Surrogate-model predictions

Crystal & Symmetry & System & Method & Migration barrier [eV] \\
\hline
silicon carbide & P6$_3$mc & V$_{\mathrm{Si}}$-mediated N$_{\mathrm{Si}}$ diffusion, 4H, -3 charge state & surrogate r²SCAN & 5.62 \\